Estimates, from a fitted model

For each compound: ML-estimated formation energy [eV/atom]; ML-estimated thermal expansion coefficient α [×10⁻⁶ K⁻¹]; ML-estimated bulk modulus [GPa]; ML-estimated melting temperature T_m [K]
Rh2FeIn, -0.37 11.5 189 1599
Na3NbSe4 (P-43m), -1.07 32.3 14.4 854
intermetallic NaLiGa2, -0.25 30.9 38.5 809
Si0.1425Ge0.8075Se, -0.31 14.8 28.7 768
cesium silicide (CsSi3), -0.10 18.0 25.6 1020
intermetallic Hf5Pb3, -0.36 11.4 103 1856
LiBCl4, -1.45 36.1 9.8 346
P2S5 (P63/mmc), -0.22 19.3 9.5 545